Estimates for ideal, clean interfaces

[surrogate r2SCAN+rVV10] body-centered cubic W(110)/CaBr₂(010) (remark: this method failed a lab check: work of separation): work of separation = 0.7 J/m²